Calculated results with some random noise added

Q: What does approximate HSE06 give for the Ba_Hf–Ba_Hf pair in monoclinic HfO2 in P2_1/c (remark: a lower state of Ba_Hf–Ba_Hf(+1) may be missing)?
A: The (+1/0) CTL above the VBM is 0.64 eV.